Surrogate-model predictions

With estimated r2SCAN+rVV10, we obtain for monoclinic Nb$_2$Se (001) deposited on tetragonal SrWO$_4$ (101) (remark: this method failed a lab check: work of separation) a W$_{sep}$ of 0.74 J/m².
Calculations on a hexagonal BaNiO3 (10-10)/β-K2SO4 (100) stack with estimated r2SCAN+rVV10 yield a W$_{sep}$ of 0.66 J/m².
With estimated r2SCAN+rVV10, we obtain for ε-ZnO$_2$H$_2$ (001) deposited on hexagonal ZnO (10-10) a W$_{sep}$ of 1.48 J/m².
With estimated r2SCAN+rVV10, we obtain for cubic LaB$_6$ (111) deposited on B20 PdGa (111) a W$_{sep}$ of 1.95 J/m².